Rough figures, taken from calculations and perturbed at random

[approximate DFT-r2SCAN] 3C-SiC (F-43m), diffusion of Si-site Ge via Si vacancies, charge state -1, unpaired electrons: 3 (remark: If the spin changes on the way, to 1 unpaired electrons, the barrier in r2SCAN could be as low as 3.52 eV; If the spin changes on the way, to 1 unpaired electrons, the barrier in HSE06 could be as low as 3.47 eV): migration barrier for 3D percolation = 3.97 eV
[approximate DFT-HSE06] beta-Ga2O3, Li–vacancy defect pair (Li_Ga–V_O): binding energy of the complex (> 0 is attractive) for Li_Ga^{2-} + V_O^{2+} → (Li_Ga-V_O)^{0} = 2.42 eV
[approximate DFT-HSE06] hexagonal GaN, O–O defect pair (O_N–O_N): binding energy of the complex (> 0 is attractive) for neutral defects = -0.63 eV
[approximate DFT-HSE06] monoclinic HfO2 (P21/c), interstitial O: trap level E_t − E_v (0/+) = 0.51 eV
[approximate DFT-HSE06] zinc-blende InP, N–N defect pair (N_P–N_P): binding energy of the complex (> 0 is attractive) for neutral defects = -0.43 eV
[approximate DFT-HSE06] wurtzite AlN, Ge–S defect pair (Ge_Al–S_N): binding energy of the complex (> 0 is attractive) for neutral defects = 2.35 eV
[approximate DFT-r2SCAN] monoclinic ZrO2 (P2_1/c), migration of the C interstitial, charge state +4: migration energy barrier along the [0 0 1] direction = 0.7 eV
[approximate DFT-HSE06] sapphire (Al2O3), Si–Zr defect pair (Si_Al–Zr_Al): trap level E_t − E_v (2-/0) = 7.33 eV
[approximate DFT-HSE06] rutile GeO2 (P4_2/mnm), vacancy–H defect pair (V_Ge–H_i) (remark: the host may rearrange around v_Ge–H_i(+1); the host may rearrange around v_Ge–H_i(0); v_Ge–H_i can rearrange into a lower defect): trap level E_t − E_v (0/+) = 0.82 eV
[approximate DFT-HSE06] α-quartz SiO2 (P3_221), As–vacancy defect pair (As_Si–V_Si) (remark: As_Si–v_Si(+1) may not be converged): trap depth E_c − E_t (0/+) = 5.74 eV
[approximate DFT-HSE06] diamond cubic Si, S–Zn defect pair (S_Si–Zn_Si): binding energy of the complex (> 0 is attractive) for neutral defects = 2.68 eV
[approximate DFT-HSE06] h-BN, B–B defect pair (B_N–B_N): binding energy of the complex (> 0 is attractive) for neutral defects = 2.66 eV